Estimates for ideal, clean interfaces

Nb (110)/Li2CO3 (001) (zabuyelite structure) by surrogate r²SCAN+rVV10 (remark: this method failed a lab check: a work of adhesion's change between two substrates) → work of interfacial separation per unit area 0.48 J m-2
cubic ScSb (100) on a C15 HfMo2 (110) substrate by surrogate r²SCAN+rVV10 → interface separation energy 2.51 J m-2
B2 TbMg (111) on a cubic LaZn (110) substrate by surrogate r²SCAN+rVV10 → interface separation energy 1.88 J m-2
rhombohedral TlSbTe2 (01-12) on a cubic GaAs (111)A substrate by surrogate r²SCAN+rVV10 → interface separation energy 0.73 J m-2
Pt (001)/RuB2 (210) (ruthenium diboride structure) by surrogate r²SCAN+rVV10 (remark: this method has passed no lab check, and failed one on pairs that react) → work of interfacial separation per unit area 4.39 J m-2
tetragonal BaTiO3 (100) on a rhombohedral RbHoS2 (0001) substrate by surrogate r²SCAN+rVV10 → interface separation energy 0.44 J m-2
monoclinic NbSb2 (10-1) on a cubic Mo3Ga (111) substrate by surrogate r²SCAN+rVV10 → interface separation energy 2.52 J m-2
C2/m CoGe(100) on R-3m Bi4Se3(0001) by surrogate r²SCAN+rVV10 → interface separation energy 0.87 J m-2
Pmmn Cu3Ge(001) on P-6m2 TaN(11-20) by surrogate r²SCAN+rVV10 → interface separation energy 2.96 J m-2
cubic YZn (100) on an orthorhombic CaTi2O4 (001) substrate by surrogate r²SCAN+rVV10 → interface separation energy 2 J m-2
fcc Cu (110) on a CsCl-type NdHg (110) substrate by surrogate r²SCAN+rVV10 → interface separation energy 2.42 J m-2
cubic ZrB12 (100) on a cubic BaF2 (111) substrate by surrogate r²SCAN+rVV10 (remark: this method failed a lab check: work of separation) → interface separation energy 1.01 J m-2
MAX-phase Ti2AlN (0001) on an orthorhombic BaSi2O5 (100) substrate by surrogate r²SCAN+rVV10 (remark: this method failed a lab check: work of separation) → interface separation energy 0.35 J m-2
Fm-3m LaS(100) on Pm-3m PrB6(111) by surrogate r²SCAN+rVV10 → interface separation energy 1.2 J m-2
cubic RuSi (100) on a trirutile ZnSb2O6 (100) substrate by surrogate r²SCAN+rVV10 → interface separation energy 2.52 J m-2
fcc Co (100) on a tetragonal CuBSe2 (101) substrate by surrogate r²SCAN+rVV10 (remark: this method failed a lab check: work of separation) → interface separation energy 2.1 J m-2